Properties predicted by machine learning for real and hypothetical materials:

| compound | space group | system | functional | remark | result |
|---|---|---|---|---|---|
| Pt(001) on MgO(110) (rock salt structure) | - | - | ML-r2SCAN+rVV10 with HSE06 band edges | - | barrier height Φ$_{Bn}$ 3.6 eV |
| TiFe$_4$Si$_3$ | I4/mcm, tetragonal | - | ML-r2SCAN meta-GGA | - | ΔE$_f$ -0.3 eV per atom |
| MoAl on amorphous Al2O3 | - | - | ML-r2SCAN meta-GGA | a learned potential made the glass; this method failed a lab check | effective workfunction Φ$_{eff}$ 3.8 eV |
| ScAl$_2$ | Imma, orthorhombic | - | ML-r2SCAN meta-GGA | - | unscreened plasma frequency 4.0 eV |
| I in Rh at 750 K | - | - | ML-r2SCAN meta-GGA | - | segregation free energy at grain boundaries (ΔF$_{seg}$) -1.3 eV |
| Pr$_2$Te$_2$P$_2$Pd$_3$ | Cm, monoclinic | - | ML-r2SCAN meta-GGA | - | unscreened plasma frequency 2.4 eV |
| a-Se-Si-Sb-As (31 at.% Si, 6 at.% Sb and 6 at.% As, balance Se) | - | - | ML-r2SCAN meta-GGA | a learned potential made the glass | static relative permittivity ε$_r$ 8 |
| V(GdF4)2 | P312 | - | ML-HSE06 hybrid DFT | - | optical dielectric constant 2.4 |
| amorphous zinc germanium tungsten aluminum oxide (Zn$_{0.58}$Ge$_{0.21}$W$_{0.11}$Al$_{0.1}$O$_{1.48}$) | - | - | ML-r2SCAN+rVV10 | a learned potential made the glass | elastic modulus 81 GPa |
| Rb$_6$ICl$_5$ | C2/m, monoclinic | - | ML-r2SCAN+rVV10 | - | electron effective mass 0.4 mₑ |
| amorphous aluminum silicon calcium oxide (Al$_{0.48}$Si$_{0.32}$Ca$_{0.2}$O$_{1.56}$) | - | - | ML-r2SCAN+rVV10 | a learned potential made the glass | ΔE$_{form}$ -3.2 eV per atom |
| YFe2CP | Cmcm | (131) surface | ML-r2SCAN meta-GGA | - | E$_{vac}$ − E$_F$ 3.7 eV |
| largely disordered Zr$_3$Ni in contact with a-ZrO$_2$ | - | - | ML-r2SCAN meta-GGA | a learned potential made the glass; this method failed a lab check | effective workfunction Φ$_{eff}$ 3.6 eV |
| MoRh in contact with a-Al$_2$O$_3$ | - | - | ML-r2SCAN meta-GGA | a learned potential made the glass; this method failed a lab check | effective workfunction Φ$_{eff}$ 4.4 eV |
| tetragonal Si$_3$Ge(112) [diamond structure (110)]/cubic IrSb$_3$(110) heterointerface | - | - | ML-r2SCAN+rVV10 with HSE06 band edges | - | VBM of Si$_3$Ge relative to IrSb$_3$ -0.3 eV |
| zirconium | P6/mmm, hexagonal | isolated Y impurity | ML-r2SCAN meta-GGA | - | dissolution energy from the elemental solute 0.3 eV |
| Sr$_7$Mn(NbO$_3$)$_6$ | R$\bar{3}$, rhombohedral | - | ML-r2SCAN+U | without LO-TO splitting | highest-frequency Γ mode without LO–TO splitting 765 cm⁻¹ |
| film of V$_3$Pt on 4H-SiC(000$\bar{1}$) | - | - | ML-r2SCAN meta-GGA | - | interface energy 1.7 J/m2 |
| Dy$_4$ZnInSnRu | Amm2, orthorhombic | - | ML-r2SCAN meta-GGA | - | bulk modulus B$_0$ 75 GPa |
| interface of InGaAs (In content 50%) with SiGe (Ge content 34.375%), (110) orientation, at the in-plane lattice constant of GaAs | - | - | ML-HSE06 + spin-orbit coupling | this method failed a lab check | VBM of In$_{0.5}$Ga$_{0.5}$As relative to Si$_{0.65625}$Ge$_{0.34375}$ 0.1 eV |
| amorphous As98Sr2 oxide | - | - | ML-r2SCAN meta-GGA | a learned potential made the glass | predicted band gap (tail states included) 3.1 eV |
| trigonal La$_2$O$_3$(0001)/tetragonal InGaSb$_2$(100) [zincblende (110)] heterointerface | - | - | ML-r2SCAN+rVV10 with HSE06 band edges | - | VBM of La$_2$O$_3$ relative to InGaSb$_2$ -2.9 eV |
| InSe(0001) [P6$_3$/mmc]/trigonal Pr$_2$O$_3$(0001) heterointerface | - | - | ML-r2SCAN+rVV10 with HSE06 band edges | 4f levels left out | VBM of InSe relative to Pr$_2$O$_3$ 0.7 eV |
| AlCrS$_3$ | Pnma, orthorhombic | - | ML-HSE06+D3 | - | predicted VBM–CBM gap 2.8 eV |
| Hf$_{12}$TlC$_8$Sb$_8$ | R$\bar{3}$m, rhombohedral | - | ML-r2SCAN meta-GGA | - | bulk modulus B$_0$ 60 GPa |
| antiperovskite K$_3$OI | - | point defect N$_{\mathrm{O}}$ | ML-HSE06 hybrid DFT | further charges may be stable | ε(0/+1) − E$_v$ 0.9 eV |
| film of V(110) on Sr-terminated SrZrO$_3$(101) (orthorhombic perovskite structure) | - | - | ML-r2SCAN+rVV10 with HSE06 band edges | - | barrier height Φ$_{Bn}$ 0.8 eV |
| Hg$_2$Pt$_2$In(110) surface | Cmmm, orthorhombic | - | ML-r2SCAN meta-GGA | - | E$_{vac}$ − E$_F$ 4.4 eV |
| BaAg$_6$Al$_6$ | Immm, orthorhombic | - | ML-r2SCAN, quasi-harmonic to first order | - | mean linear thermal expansion coefficient at 300 K from r2SCAN 18 ppm/K |
| Cs$_3$Rb$_2$UO$_6$ | C2/m, monoclinic | - | ML-r2SCAN meta-GGA | - | predicted VBM–CBM gap 2.0 eV |
| ZrNiRuAl | F$\bar{4}$3m, cubic | - | ML-r2SCAN meta-GGA | - | ΔE$_f$ -0.6 eV per atom |
| Tb6O7Se2 | P2/m | - | ML-r2SCAN meta-GGA | - | ΔE$_f$ -3.6 eV per atom |